Within ML-DFT (r2SCAN), the neutral Ir vacancy (V_{Ir}) in Y14Mn3Fe7Si14Ir8 (P1) (μ_Ir at the Ir-rich limit) is found to have a ΔE_f of 1.93 eV.
Within ML-DFT (r2SCAN), the neutral N vacancy (Vac_{N}) in TbTiVN4 (P4_122) (μ_N at the N-rich limit) is found to have a ΔE_f of 1.02 eV.
The neutral Ni vacancy (V_{Ni}) in InIr3Ni4 (P6_3/m) (μ_Ni at the Ni-rich limit) was studied in ML-DFT (r2SCAN), where its ΔE_f equals 0.96 eV.
Within ML-DFT (r2SCAN), the neutral Mn vacancy (V_{Mn}) in TaMn4BPt12Rh2 (P-6m2) (μ_Mn at the Mn-rich limit) is found to have a ΔE_f of 2.35 eV.
The neutral O vacancy (V_{O}) in Hf2Tl2O5 (P2_1/c) (μ_O at the O-rich limit) was studied in ML-DFT (r2SCAN), where its ΔE_f equals 5.03 eV.
A neutral Pt vacancy in BiCuPtS2 (Cmc21) (Pt-rich) was studied in ML-r2SCAN+rVV10, where its ΔE_f equals 1.44 eV.
Within ML-DFT (r2SCAN), a neutral O vacancy in Ba4FeTaO8 (Cmmm) (O-rich) is found to have a ΔE_f of 4.82 eV.
A neutral O vacancy in KBa6Na2Ga3S4O8 (Pmna) (O-rich) was studied in ML-DFT (r2SCAN), where its ΔE_f equals 4.81 eV.
A neutral Au vacancy in Hf2Au (P4/nmm) (Au-rich) was studied in ML-DFT (r2SCAN), where its ΔE_f equals 1.95 eV.
The neutral Ni vacancy (V_{Ni}) in Ni2SnSb (P-6m2) (μ_Ni at the Ni-rich limit) was studied in ML-DFT (r2SCAN), where its ΔE_f equals 0.69 eV.
The neutral O vacancy (V_{O}) in KNaCuAsO4 (I-4) (μ_O at the O-rich limit) was studied in ML-r2SCAN+rVV10, where its ΔE_f equals 2.52 eV.
The neutral O vacancy (V_{O}) in H10C7O (Cc) (μ_O at the O-rich limit) was studied in ML-r2SCAN+U, where its ΔE_f equals 3.32 eV.